# Learned estimates of DFT results for possibly hypothetical materials (not calculations)

In2 Mg7 (Cmmm)
functional: ML-r2SCAN
intraband plasma frequency: 6.98 eV

Au1 O1 Tb3 (Imma)
functional: ML-r2SCAN
remark: 4f levels left out
predicted bandgap: 0.00 eV

diyttrium triselenide(10-1) surface (C2/m), from the bulk band edges
functional: ML-HSE06
ionization potential (IP): 5.76 eV

Co5 Ir1 (C2/m)
functional: ML-r2SCAN
shear elastic modulus: 100 GPa